# Machine-learning estimates for real and hypothetical materials

Q: What does ML-r²SCAN+rVV10 give for amorphous Ti89Zr11 oxynitride with 33% N (remark: a learned potential made the glass)?
A: The mean bond distance is 2.017 angstrom.

Task: estimate the ML-r²SCAN+rVV10 result for P63/mmc Ta2AlC(0001) on Cm ScAl3N4(010) [wurtzite (11-20)].
Answer: minimum atom–atom distance between film and substrate 2.06 angstrom